Estimates, from a fitted model

Bi3S2NO11 / ML-estimated band gap energy / 4.04 electronvolts